Estimated by a model fitted to DFT

At the surrogate HSE06 level, K at a site normally held by Hf in the first coordination shell of one Zr atom in place of a host Hf atom in monoclinic HfO2 [P21/c] (remark: shallow levels aren't counted) shows an energy of the -1/-3 transition above the valence band top of 1.81 eV.